Estimates, from a fitted model

# ML-estimated bandgap [electron volts]; ML-estimated melting point [K]
orthorhombic MnSe8Cl2 (#61): 1.77 569
NaYSe2: 3.23 1698
Sc3BiO6: 3.46 2024
Tb1.97Yb0.03O3: 4.63 2576
As1.6O7Sr2V0.4 (P41): 3.37 1451
RbIn5Se6: 1.63 1022
PrP4.96As0.04: 0.64 1264
TbCd4B3O10: 3.71 1536
Ba5Ga4Se4S7: 2.88 1368
rhombohedral CsGdSe2 (#166): 3.07 1700
Cu0.2Ag0.8SbSe2: 1.00 781
Cs2NbCuS4: 2.73 1199
Mg0.9Be0.1Se: 4.24 1562
Al0.94Mn0.06N: 5.04 2469
LiSb3(ClO2)2: 3.50 829
Rb2Fe3C12O18: 3.97 778